Estimated by a model fitted to DFT

With ML-predicted r²SCAN+rVV10, we obtain for a film of cubic TiRu(110) on rhombohedral Ba2BiSbO6(11-20) (remark: this method failed a lab check: work of separation) an ideal work of separation (W_sep) of 3.3 J/m2.